Estimated by a model fitted to DFT

Within ML-estimated HSE06, the La_Hf-K_i pair in monoclinic HfO2 is found to have a binding energy of the complex formed via La_Hf(-1) + K_i(+1) → La_Hf–K_i(0) of 0.39 eV. Substitutional Pt on the Ge sublattice next to Te replacing a Ge atom in diamond-cubic Ge was studied in estimated HSE06, where its energy lowering upon pairing, Pt_Ge(0) + Te_Ge(+2) → Pt_Ge–Te_Ge(+2) equals 0.63 eV. Within ML-HSE06, a single Sc atom replacing Si and the Pt_C substitutional defect on neighbouring sites in 3C-SiC is found to have a binding energy for E_F pinned at the conduction band's bottom of 0.46 eV. Y on Hf's site next to interstitial Be in HfZrO4 (space group Pc) (an ordered alloy) was studied in ML-HSE06, where its binding energy (positive if they attract) (Fermi level at the host's own trapped hole's level) equals 0.1 eV.